Estimated by a model fitted to DFT

| compound | theory | remark | work of separation [J/m2] |
|---|---|---|---|
| Cu(001) on SiC(10−10) (4H structure) | ML-estimated r²SCAN+rVV10 | this method failed its lab check | 2.9 |
| CoSi2(111) with a NdGa2(0001) overlayer | ML-estimated r²SCAN+rVV10 | - | 2.8 |